ML estimates for materials that may not exist

## ScIn2SnBPt6 (Pm)
ML-DFT (r2SCAN) results
plasma frequency: 4.02 eV

## Mg-Ir-Au compound Mg6Ir2Au (P-3m1)
ML-DFT (r2SCAN) results
plasma frequency: 4.91 eV

## Sc-Cu-Tl compound Sc6CuTl5 (Immm)
ML-DFT (r2SCAN) results
plasma frequency: 3.17 eV

## La2Pt2Ga (Cmmm)
ML-DFT (r2SCAN) results
plasma frequency: 4.14 eV